Estimated by a model fitted to DFT

Compound; Theory; Remark; Work of separation [J/m²]
cubic ThN(100) deposited on cubic ZrO2(110); ML-predicted r²SCAN+rVV10; this method failed a lab check: work of separation; 1.7
cubic ScPt3(111) deposited on cubic BaMoO3(100); ML-predicted r²SCAN+rVV10; -; 2.3
P63/mmc AlTi4N3(0001) on I-42d SiO2(110); ML-predicted r²SCAN+rVV10; this method failed a lab check: work of separation; 2.9
rhombohedral CdCN2(01-12) deposited on spinel MgSc2S4(100); ML-predicted r²SCAN+rVV10; -; 0.6
I4/mmm NbGa3(112) on Fm-3m LaN(100); ML-predicted r²SCAN+rVV10; this method failed a lab check: work of separation; 1.9
fcc Ag(111) deposited on NaTl-type LiGa(111); ML-predicted r²SCAN+rVV10; -; 1.3
tetragonal MoSi2(110) deposited on bcc Ta(100); ML-predicted r²SCAN+rVV10; -; 4.4
orthorhombic BaPd(111) deposited on trigonal SiO2(10-10); ML-predicted r²SCAN+rVV10; this method failed a lab check: work of separation; 2.4
tetragonal NbTe4(110) deposited on cubic RbCl(100); ML-predicted r²SCAN+rVV10; this method failed a lab check: work of separation; 0.1
Au(001)/Zr-terminated Zr2SnC(0001) (211 MAX structure); ML-predicted r²SCAN+rVV10; this method has passed no lab check, and failed one on pairs that react; 4.2
Sr(001)/PtSi(111) (MnP structure); ML-predicted r²SCAN+rVV10; this method has passed no lab check, and failed one on pairs that react; 2.2
Ba(110)/SrF2(110) (fluorite structure); ML-predicted r²SCAN+rVV10; this method failed a lab check: a work of adhesion's change between two substrates; 0.5
hexagonal ScTe(10-10) deposited on rhombohedral TlBiS2(0001); ML-predicted r²SCAN+rVV10; this method failed a lab check: work of separation; 0.4
I4mm BaSrTi2O6(110) [perovskite (100)] on Pmc21 AlInN2(100) [wurtzite (11-20)]; ML-predicted r²SCAN+rVV10; -; 2.7
hexagonal Ti(10-11) deposited on orthorhombic Pd7Se4(010); ML-predicted r²SCAN+rVV10; -; 4.2
hexagonal Ru(0001) deposited on triclinic CaGe2O5(010); ML-predicted r²SCAN+rVV10; this method failed a lab check: work of separation; 1
hexagonal TiSe(10-10) deposited on cubic NaCl(100); ML-predicted r²SCAN+rVV10; this method failed a lab check: work of separation; 0.2
Fm-3m Ir(111) on Fd-3m HfMo2(110); ML-predicted r²SCAN+rVV10; -; 5.9
Sr(111)/V-terminated V3Si(001) (A15 structure); ML-predicted r²SCAN+rVV10; this method has passed no lab check, and failed one on pairs that react; 1.6
P63/mcm Zr5Si3(10-11) on Fm-3m VH2(110); ML-predicted r²SCAN+rVV10; -; 3.2
B2 HoMg(110) deposited on tetragonal SnO2(110); ML-predicted r²SCAN+rVV10; this method failed a lab check: work of separation; 3.8
A15 Cr3Si(100) deposited on cubic BaNbO3(100); ML-predicted r²SCAN+rVV10; -; 2.6
Fd-3m LaMg2(111) on P63/mmc Ta2AlC(0001); ML-predicted r²SCAN+rVV10; -; 3.4
I4/mmm In(001) on Fd-3m YNi2(110); ML-predicted r²SCAN+rVV10; -; 2.6
CsCl-type PrHg(111) deposited on cubic LaPt2(111); ML-predicted r²SCAN+rVV10; -; 3
cubic TiRu(110) deposited on rhombohedral Cs2O(0001); ML-predicted r²SCAN+rVV10; this method failed a lab check: work of separation; 0.7
orthorhombic PdSi(111) deposited on cubic MgAg(110); ML-predicted r²SCAN+rVV10; -; 2.2
β′-TaRu(101) deposited on rock-salt HoAs(100); ML-predicted r²SCAN+rVV10; -; 2.4
orthorhombic NiSi(111) deposited on Heusler Co2MnGe(110); ML-predicted r²SCAN+rVV10; -; 3.5
fcc Th(110) deposited on tetragonal Ni3P(110); ML-predicted r²SCAN+rVV10; -; 3.1
orthorhombic Zr3AlN(001) deposited on orthorhombic Na2PtO2(010); ML-predicted r²SCAN+rVV10; this method failed a lab check: work of separation; 1.7
rhombohedral AgScO2(01-12) deposited on trigonal MgCl2(0001); ML-predicted r²SCAN+rVV10; -; 0.3